Surrogate-model predictions

ML-r2SCAN+rVV10 predicts that GeF2(011) deposited on ZrCoBi(110) has a work per unit area to separate the interface into two free surfaces of 1.01 J/m2. ML-r2SCAN+rVV10 predicts that Pd2B(010) deposited on InP(100) (remark: this method failed a lab check: work of separation) has a work per unit area to separate the interface into two free surfaces of 1.74 J/m2. ML-r2SCAN+rVV10 gives TiGa3(101) deposited on Cu(110) a work per unit area to separate the interface into two free surfaces of 3.25 J/m2. ML-r2SCAN+rVV10 predicts that Ru5Si3(010) deposited on Ti5Al2C3(0001) has a work per unit area to separate the interface into two free surfaces of 5.01 J/m2.